Machine-learning estimates, not calculations

wurtzite GaN, complex of a single Ga vacancy and S occupying one N site at nearest-neighbour separation by surrogate HSE06 (remark: shallow levels aren't counted) -> transition level above valence band (0/-1) 1.5 eV
β-Ga2O3 (space group C2/m), complex of beryllium in place of one gallium atom and a gallium atom occupying an oxygen site by ML-predicted HSE06 (remark: shallow levels aren't counted) -> thermodynamic +4/+2 level above the valence band 2.14 eV